# Values estimated by a neural network for real and hypothetical materials (not first-principles results)

ML-r2SCAN run on Ca-Fe-Mn compound Ca2FeMn2 [P4/mbm, tetragonal] finished: reflectance at a wavelength of 550 nm = 52 %
ML-r2SCAN run on Y-Ag-Ga compound Y4Ag12Ga [Im-3m, cubic] finished: reflectance at a wavelength of 550 nm = 66 %
ML-r2SCAN run on TiLaLiRh [Pm] finished: reflectance at a wavelength of 550 nm = 52 %
ML-r2SCAN run on Y3AsTe2 [Immm, orthorhombic] finished: reflectance at a wavelength of 550 nm = 19 %
ML-r2SCAN run on Mg-Cu-Ir compound MgCu4Ir5 [P4/mmm, tetragonal] finished: reflectance at a wavelength of 550 nm = 63 %
ML-r2SCAN run on Nb-Cr-Zn compound NbCr4Zn [F-43m, cubic] finished: reflectance at a wavelength of 550 nm = 64 %
ML-r2SCAN run on rhodium titanium silicide (Rh2TiSi) [P4mm, tetragonal] finished: reflectance at a wavelength of 550 nm = 53 %
ML-r2SCAN run on Zr-Ir-Pt compound Zr7Ir2Pt2 [Imm2, orthorhombic] finished: reflectance at a wavelength of 550 nm = 53 %
ML-r2SCAN run on Zn3Ge9IrPd [Immm] finished: reflectance at a wavelength of 550 nm = 57 %
ML-r2SCAN run on barium platinum phosphide (BaPtP) [P2_13, cubic] finished: reflectance at a wavelength of 550 nm = 39 %
ML-r2SCAN run on La-Mg-Zn compound La4MgZn3 [P4/mmm, tetragonal] finished: reflectance at a wavelength of 550 nm = 61 %
ML-r2SCAN run on Ag-Ga-Sn compound AgGa2Sn2 [P321, trigonal] finished: reflectance at a wavelength of 550 nm = 80 %